Estimated by a model fitted to DFT

Pm-3m MgAg(111) deposited on R-3m BaNiF6(11-20) was studied in ML-r2SCAN+rVV10 (remark: this method failed a lab check: work of separation), where its work of separation equals 4.24 J/m².

I-42m Cu2ZnSiTe4(001) on F-43m TmNiSb(100) was studied in ML-r2SCAN+rVV10, where its work of separation equals 1.6 J/m².

R-3m PdCoO2(01-12) deposited on Pnma Pt3Ge2(100) was studied in ML-r2SCAN+rVV10, where its work of separation equals 2.02 J/m².

C2/m Al2O3(100) deposited on Fm-3m RbF(100) was studied in ML-r2SCAN+rVV10, where its work of separation equals 0.63 J/m².

Within ML-r2SCAN+rVV10, Fm-3m Pd(111) deposited on I4/mcm Pt3Ge(211) is found to have a work of separation of 3.43 J/m².

I4_1/amd TbVO4(100) deposited on R-3m Tl2O(0001) was studied in ML-r2SCAN+rVV10, where its work of separation equals 0.44 J/m².

P6/mmm LaZn5(0001) deposited on R-3m B6As(0001) was studied in ML-r2SCAN+rVV10 (remark: this method failed a lab check: work of separation), where its work of separation equals 2.76 J/m².

Fm-3m Rh(110) deposited on P6_3/mcm Ti5Si3(10-11) was studied in ML-r2SCAN+rVV10, where its work of separation equals 5.85 J/m².

Within ML-r2SCAN+rVV10, Im-3m Mo(111) deposited on P6_3mc BeO(10-10) (remark: this method failed a lab check: work of separation) is found to have a work of separation of 1.17 J/m².

Fm-3m Ag(111) deposited on Cmce LaOS(110) was studied in ML-r2SCAN+rVV10 (remark: this method failed a lab check: work of separation), where its work of separation equals 0.76 J/m².

Within ML-r2SCAN+rVV10, I4/mmm Pt2Si(101) deposited on P2_1/m MoTe2(001) is found to have a work of separation of 0.9 J/m².

the Ba(110)/Hf-terminated HfB2(0001) interface was studied in ML-r2SCAN+rVV10 (remark: this method has passed no lab check, and failed one on pairs that react), where its work of separation equals 1.8 J/m².